ML-DFT-r2SCAN gives AgGaIn4Se8 [P-42m] a mean lattice thermal conductivity with one isotope of each element at 300 K by the Boltzmann equation in r2SCAN of 1.76 W/(m K).

ML-DFT-r2SCAN gives HoGaO₃ [No. 60] (T = 300 K) an isotopically pure lattice thermal conductivity of 5.9 W/(m K).

ML-DFT-r2SCAN predicts that CaF2 [Pa-3] (at 300 K) has an isotopically pure lattice thermal conductivity of 4.3 W/(m K).

ML-DFT-r2SCAN gives Rb₄Na₄MgTe₂Se₃ [No. 1] (temperature: 300) a mean lattice thermal conductivity with one isotope of each element at 300 K by the Boltzmann equation in r2SCAN of 0.62 W/(m K).

ML-r²SCAN+rVV10 predicts that Rb₂KGaSb₂ [No. 72] (T = 300 K) has an isotopically pure lattice thermal conductivity of 0.90 W/(m K).

ML-r²SCAN+rVV10 gives CoAsS₄ [No. 12] (T = 300 K) an isotopically pure lattice thermal conductivity of 22.4 W/(m K).

ML-r²SCAN+rVV10 gives FeZr6Br14 [Cmce] (at 300 K) an isotopically pure lattice thermal conductivity of 1.00 W/(m K).

ML-DFT-r2SCAN predicts that LaNbO₄ [No. 36] (T = 300 K) has an isotopically pure lattice thermal conductivity of 1.99 W/(m K).

ML-DFT-r2SCAN gives PtTi₃O₈ [No. 65] (temperature: 300) a mean lattice thermal conductivity with one isotope of each element at 300 K by the Boltzmann equation in r2SCAN of 9.4 W/(m K).

ML-DFT-r2SCAN gives CuV₂O₆ [No. 12] (T = 300 K) an isotopically pure lattice thermal conductivity of 4.9 W/(m K).

ML-r²SCAN+U predicts that CrSn₃O₈ [No. 8] (T = 300 K) has an isotopically pure lattice thermal conductivity of 16.2 W/(m K).

ML-DFT-r2SCAN predicts that MgP₂N₄ [No. 9] (T = 300 K) has an isotopically pure lattice thermal conductivity of 21.7 W/(m K).